Predictions of a model fitted to DFT for known or invented materials (not calculations).

| Compound | Space group | Theory | Result |
|---|---|---|---|
| (110)-oriented KTaWO6 surface | Ima2 | ML-r²SCAN | surface energy 0.87 J/m2 |
| V(110) deposited on Y2O3(110) (bixbyite type) | - | ML-r²SCAN+rVV10 with HSE06 band edges | electron barrier 1.32 eV |
| dimolybdenum carbide | Pbcn | ML-r²SCAN | shear modulus 153 GPa |
| Zr5Si3/3C-SiC(001) metal-semiconductor junction | - | ML-r²SCAN | interface energy 1.99 J/m² |